{"formula": "WPd2", "sg": "No. 194", "case": "(10-12) surface", "xc": "ML-r²SCAN", "surface energy σ [J/m²]": 2.19}
{"formula": "melt-quenched amorphous Si0.69Mg0.19Y0.12OxNy (N/(N+O) = 0.14)", "xc": "an ML model of a learned potential", "mass density [g cm⁻³]": 2.88}
{"formula": "Zn16Sn15GeO48", "sg": "No. 146", "xc": "ML-r2SCANh", "formation energy per atom [eV per atom]": -1.74}
{"formula": "Ca2ZrCr8N5", "sg": "P4/mmm", "xc": "ML-HSE", "estimated VBM–CBM gap [eV]": 0.00}
{"formula": "Si3N4(0001) (β-silicon nitride structure)–CuAu(101) interface", "xc": "ML-r2SCAN+rVV10", "remark": "this method failed a lab check", "W_sep [J/m²]": 1.43}
{"formula": "La4MnOS6", "sg": "No. 186", "case": "for T = 300 K", "xc": "ML-r²SCAN", "lattice thermal conductivity without isotope scattering [W/(m K)]": 0.68}
{"formula": "interface of In0.3125Ga0.6875As0.1875Sb0.8125 with Hg0.3125Cd0.6875S0.5Te0.5 (substrate: ZnTe(001))", "xc": "ML-HSE06 + spin-orbit coupling", "remark": "this method failed a lab check", "conduction-band offset (Hg0.3125Cd0.6875S0.5Te0.5 minus In0.3125Ga0.6875As0.1875Sb0.8125) [eV]": -0.35}
{"formula": "amorphous Ta73S14Ge13 oxide", "xc": "ML-r2SCAN+rVV10", "remark": "a learned potential made the glass", "formation energy [eV per atom]": -2.72}